Learned estimates of DFT results.

tetragonal In2As3N7 (P-421m, #113) was studied in ML-r²SCAN+rVV10, where its predicted band gap equals 1.3 eV. monoclinic intermetallic La2AuSc4Mg3 (Pm, #6) was studied in ML-r2SCAN, where its predicted band gap equals 0.0 eV. Within ML-r2SCAN, Mg3MoZn2 (P-3m1) is found to have a predicted band gap of 0.0 eV. trigonal Ca3ZnInGeRh4 (P-3m1, #164) was studied in ML-r2SCAN, where its predicted band gap equals 0.0 eV.